Estimates, from a fitted model

# ML-estimated average atomic volume [Å³]; ML-estimated Debye temperature [K]
Cs2KVS4 is 32.9 160
BWBrO4 is 15.11 278
Al5Ce2Si is 20.7 366
Ga6ZnPb5O15 (Ama2, orthorhombic) is 15.09 277
KCu3Se2BrO9 is 14.79 279
CaNdPb2O6 is 14.53 345
AlZn3S4Br is 21.6 281
YSbPb1.7Ca0.3O6 is 14.17 362
MnAs2H2S6 is 20.1 218
P3V3AuO16 is 12.86 394
YNiAs2 is 18.10 315
HoGa9Cr4Si6 is 15.32 457
Li2Mn3O7 (P-1) is 9.66 551
GdCuTe2ClO6 is 16.29 265
CuSe2V is 18.03 236
YMn4Zn3O12 is 9.93 580